* AgAu2In3S4 [Amm2], S vacancy (V_{S}) diffusion, ion charge: -2, path: the easiest: ML-r2SCAN+rVV10 on a learned potential's paths migration barrier 0.9 eV
* tetragonal TaO2 (110) on top of monoclinic Mg3P2O8 (011): ML-r2SCAN+rVV10 with HSE06 band edges (remark: this method failed a lab check) electron barrier 2.6 eV